formula & theory & result \\
\hline
Na$_{2}$S (110)/InAs (111)B heterojunction & ML-r2SCAN+rVV10 with HSE06 band edges & hole barrier from Na$_{2}$S into InAs -1.7 eV \\
Bi$_{2}$Te$_{3}$ (0001)/WS$_{2}$ (0001) heterojunction & ML-r2SCAN+rVV10 with HSE06 band edges & hole barrier from Bi$_{2}$Te$_{3}$ into WS$_{2}$ 0.0 eV \\
RbAlF$_{4}$ (001)/BeTe (100) heterojunction & ML-r2SCAN+rVV10 with HSE06 band edges & hole barrier from RbAlF$_{4}$ into BeTe -2.3 eV \\
Rb$_{3}$AuO (110)/AgAlS$_{2}$ (101) heterojunction & ML-r2SCAN+rVV10 with HSE06 band edges & hole barrier from Rb$_{3}$AuO into AgAlS$_{2}$ 2.2 eV \\